# Values estimated by a neural network for real and hypothetical materials (not first-principles results)

## rubidium hexabromoplatinate(IV) [Fm-3m, cubic], at 300 kelvin
ML-r²SCAN+rVV10 results
specific-heat-weighted anharmonic phonon linewidth in percent of frequency: 5.80

## Cs3K2P3Sn [Cmce, orthorhombic], at 300 kelvin
ML-r²SCAN+rVV10 results
specific-heat-weighted anharmonic phonon linewidth in percent of frequency: 4.24